Within ML-r2SCAN with spin–orbit coupling, AlIn3H6Br3N5 (R-3) is found to have a CB spin-splitting coefficient α of 0.0000 eV Å.

Within ML-DFT-HSE06, cubic perovskite barium zirconium sulfide is found to have a predicted minimum direct band gap of 1.44 eV.

BaAg2GeSe2S2 (C2) was studied in ML-r2SCAN+rVV10, where its first-order pressure coefficient of the electronic gap equals -42 meV/GPa.

Within ML-DFT-r2SCAN, Fe3Ir6Pt4Rh2 (R3m) is found to have a ratio of bulk to shear moduli (K/G) of 2.19.

Within ML-DFT-r2SCAN, Ho3ScS6 (R-3) is found to have a vibrational Helmholtz free energy at 50 K of 35.6 meV per atom.

C2H2AgClN2Te2 (P212121) was studied in ML-r2SCAN+rVV10, where its predicted volume deformation potential of the band gap a_V equals 2.28 eV.

Ti6IrGa5 (Immm) was studied in ML-DFT-r2SCAN, where its interband contribution to ε_2 at 0.5 eV equals 66.

Within ML-DFT-r2SCAN, NiGe5 (P-62m) is found to have a predicted E_gap with SO coupling of 0.00 eV.

KHU2O7 (P-1) was studied in ML-DFT-r2SCAN, where its polaron mass for electrons equals 14.0 mₑ.

Within ML-DFT-r2SCAN, Sr2EuPaO6 (P2_1/c) is found to have a splitting between the top valence band and the next same-spin band of 0.000 eV.

Within ML-DFT-r2SCAN, Ag3Hg2 (R-3m) is found to have a v_m of 1.31 km s⁻¹.

Ni6MgPt (P4/mmm) was studied in ML-DFT-r2SCAN, where its figure of merit ρ_0λ equals 8.7 ×10⁻¹⁶ Ω m².